Machine-learning estimates, not calculations

Task: estimate the ML-r2SCAN+rVV10 result for cubic Ir(111) on an orthorhombic FeAl3Si2(110) substrate.
Answer: work of separation per unit area 4.87 J/m2

Q: What does ML-r2SCAN+rVV10 give for Fm-3m SrS(100) on P3121 BaZnO2(01-12)?
A: The work of separation per unit area is 0.97 J/m2.

Task: estimate the ML-r2SCAN+rVV10 result for hexagonal WC(10-10) on a tetragonal BaWO4(001) substrate (remark: this method failed a lab check: work of separation).
Answer: work of separation per unit area 0.5 J/m2

Q: What does ML-r2SCAN+rVV10 give for fcc Rh(110) on an orthorhombic RuB2(001) substrate?
A: The work of separation per unit area is 4.74 J/m2.

Task: estimate the ML-r2SCAN+rVV10 result for P42/n Hf3Ge(100) on Pnma GeSe(001) (remark: this method failed a lab check: work of separation).
Answer: work of separation per unit area 2.75 J/m2

Task: estimate the ML-r2SCAN+rVV10 result for Fd-3m LaRu2(110) on P4/mmm TaRu(101).
Answer: work of separation per unit area 4.29 J/m2

Q: What does ML-r2SCAN+rVV10 give for hexagonal InN(11-20) on a trigonal BaMg2P2(10-11) substrate?
A: The work of separation per unit area is 1.37 J/m2.

Q: What does ML-r2SCAN+rVV10 give for tetragonal Bi2O2Te(112) on a pyrochlore Gd2Ti2O7(100) substrate?
A: The work of separation per unit area is 0.96 J/m2.

Q: What does ML-r2SCAN+rVV10 give for cubic GaP(100) on a γ-Bi2MoO6(100) substrate?
A: The work of separation per unit area is 0.98 J/m2.

Q: What does ML-r2SCAN+rVV10 give for hexagonal Ni3N(11-21) on an orthorhombic Ni2Ge(100) substrate?
A: The work of separation per unit area is 3.2 J/m2.

Q: What does ML-r2SCAN+rVV10 give for rhombohedral Ni3S2(10-11) on a fcc Ag(110) substrate?
A: The work of separation per unit area is 1.42 J/m2.

Task: estimate the ML-r2SCAN+rVV10 result for layered antiperovskite Na4OI2(001) on a tetragonal Zr3GeO8(001) substrate.
Answer: work of separation per unit area 0.3 J/m2

Q: What does ML-r2SCAN+rVV10 give for Cmcm NbB(010) on Pnnm NiSb2(101)?
A: The work of separation per unit area is 3.05 J/m2.

Q: What does ML-r2SCAN+rVV10 give for Pd(001) in contact with B-ended MgB2(10−14) (aluminium diboride structure) (remark: this method has passed no lab check, and failed one on pairs that react)?
A: The interface separation energy is 3.96 J/m2.

Task: estimate the ML-r2SCAN+rVV10 result for Zr(0001) in contact with V2C(111) (ζ-Fe2N structure) (remark: this method has passed no lab check, and failed one on pairs that react).
Answer: interface separation energy 4.16 J/m2

Q: What does ML-r2SCAN+rVV10 give for C49 ZrSi2(010) on a cubic LaNi2(100) substrate?
A: The work of separation per unit area is 4.01 J/m2.